Estimated by a model fitted to DFT

Crystal; Space group; Case; Functional; Complex binding energy for total charge +2 [eV]
CuAu-I ordered InGaAs2; P-4m2; complex of Hf at a Ga site and Te at an As site, an ordered alloy; estimated HSE06; -0.34